Surrogate-model predictions

{"formula": "hexagonal La(0001)/trigonal CaCd2As2(0001) interface", "xc": "ML-estimated r²SCAN+rVV10", "remark": "this method failed a lab check: work of separation", "work per unit area to separate the interface into two free surfaces [J/m²]": 1.82}
{"formula": "bcc V(110)/SiO2(100) (P4_12_12) interface", "xc": "ML-estimated r²SCAN+rVV10", "remark": "this method failed a lab check: work of separation", "work per unit area to separate the interface into two free surfaces [J/m²]": 3.14}
{"formula": "orthorhombic Ta3S2(010)/tetragonal YSi2(001) interface", "xc": "ML-estimated r²SCAN+rVV10", "work per unit area to separate the interface into two free surfaces [J/m²]": 0.45}
{"formula": "orthorhombic YSi(111)/rhombohedral Ni3C(10-14) interface", "xc": "ML-estimated r²SCAN+rVV10", "work per unit area to separate the interface into two free surfaces [J/m²]": 3.68}
{"formula": "F-43m BAs(110) on Cmc21 Si2N2O(110)", "xc": "ML-estimated r²SCAN+rVV10", "work per unit area to separate the interface into two free surfaces [J/m²]": 1.76}
{"formula": "orthorhombic Nb3B4(001)/tetragonal InGaSb2(001) [zincblende (100)] interface", "xc": "ML-estimated r²SCAN+rVV10", "remark": "this method failed a lab check: work of separation", "work per unit area to separate the interface into two free surfaces [J/m²]": 2.72}
{"formula": "Fm-3m ScSb(100) on Pm-3m MgAu(110)", "xc": "ML-estimated r²SCAN+rVV10", "work per unit area to separate the interface into two free surfaces [J/m²]": 1.19}
{"formula": "cubic LaH2(111)/cubic TbHg(110) interface", "xc": "ML-estimated r²SCAN+rVV10", "work per unit area to separate the interface into two free surfaces [J/m²]": 1.64}
{"formula": "interface between Ag(001) and TaN-terminated Ta2N(−12−11)", "xc": "ML-estimated r²SCAN+rVV10", "remark": "this method has passed no lab check, and failed one on pairs that react", "reversible work per unit area to separate the interface into two free surfaces [J/m²]": 2.68}
{"formula": "cubic Si(110)/monoclinic Cu2GeSe3(010) interface", "xc": "ML-estimated r²SCAN+rVV10", "work per unit area to separate the interface into two free surfaces [J/m²]": 2.14}
{"formula": "Pm-3m BaSnO3(110) on F-43m CdSe(110)", "xc": "ML-estimated r²SCAN+rVV10", "work per unit area to separate the interface into two free surfaces [J/m²]": 1.18}
{"formula": "D0a TaNi3(001)/C40 NbGe2(0001) interface", "xc": "ML-estimated r²SCAN+rVV10", "work per unit area to separate the interface into two free surfaces [J/m²]": 4.51}
{"formula": "Pm-3m ScPt3(110) on Pnma K2SO4(100)", "xc": "ML-estimated r²SCAN+rVV10", "remark": "this method failed a lab check: work of separation", "work per unit area to separate the interface into two free surfaces [J/m²]": 0.73}
{"formula": "fcc Ag(100)/orthorhombic LaAsTe(100) interface", "xc": "ML-estimated r²SCAN+rVV10", "remark": "this method failed a lab check: work of separation", "work per unit area to separate the interface into two free surfaces [J/m²]": 0.81}
{"formula": "hexagonal TaB2(10-11)/trigonal CaCd2As2(0001) interface", "xc": "ML-estimated r²SCAN+rVV10", "remark": "this method failed a lab check: work of separation", "work per unit area to separate the interface into two free surfaces [J/m²]": 1.2}
{"formula": "cubic RuAl(100)/tetragonal Ta4N5(001) interface", "xc": "ML-estimated r²SCAN+rVV10", "work per unit area to separate the interface into two free surfaces [J/m²]": 5.82}